formula	symmetry	functional	birefringence at 589 nm
tetragonal K2N3I	#127	ML-r2SCAN+rVV10 shifted to the HSE06 gap	0.234
orthorhombic Co2MgO4	#62	ML-r2SCAN+U shifted to the HSE06 gap	0.072
AgAsO3	Cm	an ML model of an independent-particle absorption spectrum (r2SCAN+rVV10, shifted to HSE06's gap)	0.095
orthorhombic PaZn2O3N	#71	ML-r2SCAN shifted to the HSE06 gap	0.201
monoclinic ThRb3Br6	#15	ML-r2SCAN+U+rVV10 shifted to the HSE06 gap	0.133
CaScSe3	C2/m	ML-r2SCAN+rVV10 shifted to the HSE06 gap	0.72
tetragonal CdCaCs2As2	#115	ML-r2SCAN+rVV10 shifted to the HSE06 gap	0.164
orthorhombic Sc3LaO4Cl4	#38	ML-r2SCAN shifted to the HSE06 gap with spin–orbit coupling	0.090
monoclinic KV2O8As	#12	ML-r2SCAN shifted to the HSE06 gap	0.127
triclinic Fe3Rb2CsCl11	#1	ML-r2SCAN+U+rVV10 shifted to the HSE06 gap	0.037
C14H28CrTa2O12	P-1	ML-r2SCAN+U+rVV10 shifted to the HSE06 gap	0.081
orthorhombic IrPSe	#31	ML-r2SCAN+rVV10 shifted to the HSE06 gap	0.29